monolayer PbI2 on Rh(100)
functional: ML-r2SCAN+rVV10
work of separation without relaxation: 1.95 J/m^2

KNbO₃/PbSnO₃ on a (001) SrHfO₃ substrate
functional: an ML model of a dielectric-dependent hybrid + SOC
remark: this method failed a lab check
VBM of KNbO₃ relative to PbSnO₃: -0.16 eV

Sb₃₇Se₃₅Ta₂₈ glass
functional: ML-r2SCAN+rVV10
remark: a learned potential made the glass
Young's modulus E: 46.0 GPa

Mg₆HfPd₂ (space group Immm)
functional: ML-DFT-r2SCAN
bulk elastic modulus: 62 GPa

(100)-oriented ordered Hf₀.₇₅Zr₀.₂₅C surface (space group Pm3̄m)
functional: ML-DFT-r2SCAN
energy of adsorption of CO (r²SCAN meta-GGA): -1.41 eV

Zn0.125Cd0.875Se/Hg0.5625Zn0.25Mg0.1875S on CdTe(001)
functional: ML-HSE06 + SOC
remark: this method failed a lab check
CBM of Hg₀.₅₆₂₅Zn₀.₂₅Mg₀.₁₈₇₅S relative to Zn₀.₁₂₅Cd₀.₈₇₅Se: -0.38 eV

Hf₃TaAl₂C₂ (space group P3m1)
functional: ML-DFT (LDA)
bulk elastic modulus: 168 GPa

InSeI (space group I4₁/a)
functional: ML-DFT-HSE06
high-frequency dielectric constant: 4.82

Ag₃S₁₇Se₇₈Sn₂ glass
functional: ML-r2SCAN with HSE06's shift
remark: a learned potential made the glass; this method failed a lab check
estimated Tauc gap energy ET: 1.27 eV

AgMg(110) on GeO2(0001) (quartz structure)
functional: ML-r2SCAN+rVV10 with HSE06 band edges
n-type barrier height: 0.31 eV

bilayer HfOTe
functional: ML-r2SCAN+rVV10
remark: this method failed a lab check
interfacial work of separation: 0.321 J/m^2

Si₀.₆₈P₀.₂₃Ge₀.₀₉OxNy glass (N/(N+O) = 0.41)
functional: ML-r2SCAN+rVV10
remark: a learned potential made the glass
gravimetric density: 2.84 g/cm3

(021)-oriented SrMn₂As₃Rh₂ surface (space group Pnma)
functional: ML-DFT-r2SCAN
E_surf: 0.93 J/m^2

In₀.₈₂Hf₀.₁₈O₁.₅₉ glass
functional: ML-r2SCAN+rVV10
remark: a learned potential made the glass
formation energy per atom (E_form): -2.18 eV/atom

In₀.₂₅Al₀.₇₅As₀.₃₇₅P₀.₆₂₅/Zn₀.₂₅Cd₀.₁₈₇₅Mg₀.₅₆₂₅S on a (001) GaAs substrate
functional: ML-HSE06 + SOC
remark: this method failed a lab check
VBM of In₀.₂₅Al₀.₇₅As₀.₃₇₅P₀.₆₂₅ relative to Zn₀.₂₅Cd₀.₁₈₇₅Mg₀.₅₆₂₅S: 1.51 eV

Si₀.₈₇Sc₀.₁₃OxNy glass (N/(N+O) = 0.32)
functional: ML-DFT-r2SCAN
remark: a learned potential made the glass
formation energy per atom (ΔEf): -2.32 eV/atom

amorphous C74Si18H8 at 2.901 g/cm³
functional: ML-r2SCAN+rVV10
remark: a learned potential made the glass
Young's modulus E: 369 GPa

HfSc2MnAl8Ge4 (space group Fm-3m)
functional: ML-DFT-r2SCAN
shear modulus G: 62 GPa

amorphous Zr72La28 oxide
functional: ML-r2SCAN+rVV10
remark: a learned potential made the glass
formation energy per atom (E_form): -3.71 eV/atom

Tc2CePt16 (space group R3m), Pt and Ce on each other's sites, charge: 0
functional: ML-DFT-r2SCAN
antisite pair formation energy (nearby sites): 2.30 eV

BaTi₀.₅Zr₀.₅O₃/LaY₀.₇₅In₀.₂₅O₃ on a (001) PbZrO₃ substrate
functional: an ML model of a dielectric-dependent hybrid + SOC
remark: this method failed a lab check
VBM of BaZr₀.₅Ti₀.₅O₃ relative to LaIn₀.₂₅Y₀.₇₅O₃: 0.13 eV

a-Ge₀.₉P₀.₁O₂.₀₅/4H-SiC
functional: ML-r2SCAN with hybrid band edges
remark: a learned potential made the glass; this method failed a lab check
CBM of Ge₀.₉P₀.₁O₂.₀₅ relative to 4H-SiC: 0.49 eV

(101̄1)-oriented Ra₂CaC₆O₆N₆ surface (space group R3̄)
functional: ML-DFT-r2SCAN
ionization energy: 5.98 eV

Sn₀.₄₅Ga₀.₄₃In₀.₁₂O₁.₇₂₅ glass
functional: ML-DFT-r2SCAN
remark: a learned potential made the glass
static relative permittivity: 13.7